Estimated by a model fitted to DFT

{"compound": "α-aluminum(III) oxide", "system": "Nb(Al)–V(O) pair", "method": "estimated HSE06", "remark": "shallow levels aren't counted", "transition level above valence band (-2/-3) [eV]": 7.96}
{"compound": "hexagonal lanthanum sesquioxide", "system": "C(O)–Feᵢ pair", "method": "surrogate HSE06", "remark": "shallow levels aren't counted", "transition level above valence band (+2/+1) [eV]": 2.86}
{"compound": "4H-SiC", "space_group": "P63mc", "system": "Mg on C's site next to interstitial F", "method": "ML-estimated HSE06", "remark": "shallow levels aren't counted", "transition level above valence band (-1/-2) [eV]": 2.31}
{"compound": "monoclinic ZnGaInO4", "space_group": "#10", "system": "K dopant on a Zn site next to a Na interstitial defect, an ordered alloy", "method": "surrogate HSE06", "remark": "shallow levels aren't counted", "transition level above valence band (+1/0) [eV]": 0.4}
{"compound": "HfO2", "space_group": "Pca21", "system": "Al on Hf's site next to Ni on Hf's site", "method": "ML-estimated HSE06", "remark": "shallow levels aren't counted", "transition level above valence band (0/-1) [eV]": 1.41}
{"compound": "m-zirconium(IV) oxide", "system": "O(Zr)–Beᵢ pair", "method": "ML-predicted HSE06", "remark": "shallow levels aren't counted", "transition level above valence band (+4/+3) [eV]": 0.63}
{"compound": "wurtzite AlN", "space_group": "P63mc", "system": "Li on Al's site next to Sn on Al's site", "method": "ML-predicted HSE06", "remark": "shallow levels aren't counted", "transition level above valence band (-1/-3) [eV]": 5.41}
{"compound": "β-gallium sesquioxide", "system": "Fe(Ga)–Cuᵢ pair", "method": "ML-HSE06", "remark": "shallow levels aren't counted", "transition level above valence band (+2/+1) [eV]": 1.94}
{"compound": "diamond cubic elemental silicon", "system": "N(Si)–Siᵢ pair", "method": "surrogate HSE06", "remark": "shallow levels aren't counted", "transition level above valence band (+1/-1) [eV]": 0.66}
{"compound": "low quartz (silicon(IV) oxide)", "system": "Ba(Si)–Kᵢ pair", "method": "estimated HSE06", "remark": "shallow levels aren't counted", "transition level above valence band (+1/0) [eV]": 1.91}